Predictions of a model fitted to DFT for materials that may not exist (not first-principles results).

| compound | symmetry | system | theory | result |
|---|---|---|---|---|
| trigonal Mg12Zn7Ga2 | P-3, no. 147 | (0001) surface plane | an ML model of the study of adsorption in HSE06+D4 (starting from r2SCAN+rVV10's structures) | energy of adsorption of sulfur from D4-corrected HSE06 -1.76 eV |
| MnTa4Se8 | P63/mmc | - | ML-r²SCAN | formation energy per atom -0.98 eV/atom |